ML estimates for materials that may not exist (not calculations)

Formula, Symmetry, Functional, Formation energy from the elements [eV atom⁻¹]
triclinic nickel chromium tantalum oxide (NiCrTa4O12), P1, ML-r2SCAN+U, -2.85